Machine-learning estimates, not calculations

formula  theory  remark  W_sep [J/m²]
cubic Co2MnSi(110) covered by orthorhombic ZrGe2(010)  estimated r2SCAN+rVV10  -  3.27
rhombohedral CaCN2(01-12) covered by tetragonal CrO2(101)  estimated r2SCAN+rVV10  this method failed a lab check: work of separation  1.13
orthorhombic CaAg(001) covered by monoclinic MoO2(10-1)  estimated r2SCAN+rVV10  -  1.81
Pt3Sn(111) coating on graphite-type C(0001)  estimated r2SCAN+rVV10  this method failed its lab check  0.44
tetragonal YPO4(110) covered by TaN(10-10) (P-6m2)  estimated r2SCAN+rVV10  this method failed a lab check: work of separation  0.57
P63/mmc NiAs(10-10) on P42/nmc ZrO2(001)  estimated r2SCAN+rVV10  this method failed a lab check: work of separation  0.37
Fm-3m CaS(100) on I-42d CdSiAs2(110)  estimated r2SCAN+rVV10  -  0.53
Re(0001) on Ta-ended TaN(0001) (tungsten carbide structure)  estimated r2SCAN+rVV10  this method has passed no lab check, and failed one on pairs that react  6.22
P63/mmc AlTi4N3(0001) on Fm-3m Ag(100)  estimated r2SCAN+rVV10  -  3.27
cubic LaRh2(100) covered by cubic YP(100)  estimated r2SCAN+rVV10  -  2.31
cubic TbHg(110) covered by cubic LuMg(110)  estimated r2SCAN+rVV10  -  2.42
trigonal Ho2O2Se(01-11) covered by cubic YAg(100)  estimated r2SCAN+rVV10  this method failed a lab check: work of separation  2.18